ReEu3O8; ML-estimated thermal conductivity κ; 2.0 W/(m K)